A fitted model's guesses for possibly hypothetical materials

Within ML-HSE06, As3MgCrS7 in I4_1 is found to have an estimated band-gap energy of 2.20 eV.

Nd3Sc4BiTe4O24 in P-31c was studied in ML-HSE06 (remark: 4f levels left out), where its estimated band-gap energy equals 4.62 eV.

Ta4Cu2Te3Pd6Se9 in Pmm2 was studied in ML-HSE06, where its estimated band-gap energy equals 0.41 eV.

Within ML-HSE06, ZnIn3S4 in P3m1 is found to have an estimated band-gap energy of 1.48 eV.

Within ML-HSE06, W8Sb16O47S in P1 is found to have an estimated band-gap energy of 2.36 eV.

Al9Tl4Ag2Pt2O3 in C2/m was studied in ML-HSE06, where its estimated band-gap energy equals 0.00 eV.

Within ML-QSGW, CaY2Mg4Sn12Au2 in I-4m2 is found to have an estimated band-gap energy of 0.41 eV.

Within ML-HSE06+D3, Na2Zn5S6 in P-4m2 is found to have an estimated band-gap energy of 3.04 eV.

Within ML-HSE06, RuTaO5 in P1 is found to have an estimated band-gap energy of 1.63 eV.

LuMg2CBi in P4/mmm was studied in ML-HSE06, where its estimated band-gap energy equals 0.00 eV.

Within ML-HSE06, Y2AsBr2 in P-3m1 is found to have an estimated band-gap energy of 0.00 eV.

Within ML-HSE06, MoSiGe3 in P-3m1 is found to have an estimated band-gap energy of 0.00 eV.